Estimated by a model fitted to DFT

The Li_i-Ni_i pair in monoclinic HfO2 was studied in ML-estimated HSE06, where its binding energy (positive if they attract) (Li_i(0) + Ni_i(-1) → Li_i–Ni_i(-1)) equals 0.74 eV.